Neural-network predictions for materials that may not exist

MoAuGa [F-43m, no. 216]; ML-r2SCAN shifted to the HSE06 gap; predicted E_onset − Eg 0.333 eV
Ba14Sr7LaZn5Au45 [P3m1, no. 156]; ML-r²SCAN; visible transmittance T_vis at a film thickness of 10 nm 41.1 %
NaTlBr4 [Pnma]; ML-DD-r2SCANH with spin-orbit coupling; lowest direct band-to-band transition energy minus band gap in DD-r2SCANH 0.001 eV
Y4Mg3Pd [P4/mmm, no. 123]; ML-r²SCAN; lowest plasmon energy 11.5 eV
Sr4RuTaO8 [Cmmm, no. 65]; ML-r²SCAN; energy separation to the next valence band of the same spin 0.174 eV
Sb(0001) on LaB6(111) (calcium hexaboride structure); ML-r2SCAN+rVV10 (remark: this method failed a lab check); Young–Dupré contact angle 44 degrees
Te9Pt2Pb10S8 [I4/mmm]; ML-r2SCAN+rVV10; reflectivity at 650 nm 43.6 %
Sr4B2ON4 [Cmce, no. 64]; ML-r²SCAN; integrated molar absorption coefficient of the strongest IR band 2171 km/mol
Sc2GaN3 [Cmc21]; ML-r²SCAN; electron-polaron binding energy Eb 103 meV
Ca2ZnP2 [Ibam, no. 72]; ML-r2SCAN+rVV10 and r2SCAN; highest longitudinal-optic (LO) polar mode frequency 338 cm^-1
RbCu2Cs3S2O10 [C2/m, no. 12]; ML-HSE; n 1.618
CuPt2 [Pnnm, no. 58]; ML-r²SCAN; plasma frequency along the direction where it is highest 6.35 eV